ML estimates for possibly hypothetical materials (not simulated directly):

Formula; Symmetry; Method; Refractive index along the c axis at 589 nm
ScPaWO6; P42nm; ML-r2SCAN+U shifted to the HSE06 gap; 2.30
TlSnNaCl6; P312; ML-r2SCAN+U+rVV10 shifted to the HSE06 gap; 1.84
Cs3In2F9; P63/mmc; ML-r2SCAN+U shifted to the HSE06 gap; 1.49
AgPdScF6; P-31c; ML-r2SCAN shifted to the HSE06 gap; 1.67
Er3Li3SnS8; R-3m; ML-r2SCAN shifted to the HSE06 gap; 2.45
Cu2Sn4GeP2S2O11; I4/mmm; ML-r2SCAN shifted to the HSE06 gap+SOC; 2.45
Li4NBr; R-3m; ML-r2SCAN shifted to the HSE06 gap; 2.08
LiAg2SbS4; I-42m; ML-r2SCAN shifted to the HSE06 gap; 2.90